Crystal	Symmetry	System	Functional	Remark	Result
monoclinic YMoB3	P2_1/m	(111) facet	ML-r2SCAN meta-GGA	-	work function 3.52 eV
orthorhombic RhSn	Pnma	(015) facet	ML-r2SCAN meta-GGA	-	adsorption energy of C by r2SCAN 3.19 eV
stack of two Au5As2Te4 monolayers	-	-	ML-r²SCAN+rVV10	this method failed a lab check	work of separation 0.425 J/m²
cubic ThTe(100) grown on cubic Cu(100), lattice match 3	-	-	ML-r²SCAN+rVV10	this method failed a lab check	work of separation 3.21 J/m²
SrGe0.75Hf0.25O3–Na0.5K0.5NbO3 heterointerface, (001) orientation, at the in-plane lattice constant of SrHf0.25Ge0.75O3	-	-	an ML model of a dielectric-dependent hybrid + spin-orbit coupling	this method failed a lab check	hole barrier from the first layer into the second 0.01 eV
cubic CaPd2Cd	Fm-3m	-	ML-r2SCAN meta-GGA	-	shear modulus 23.3 GPa
a-Si0.57P0.23Y0.2O2.015	-	-	ML-r²SCAN+rVV10	a learned potential made the glass	density 2.87 g/cm³
1L-ZrS2/CoSi2(110)	-	-	ML-r²SCAN+rVV10	-	unrelaxed work of separation 0.78 J/m²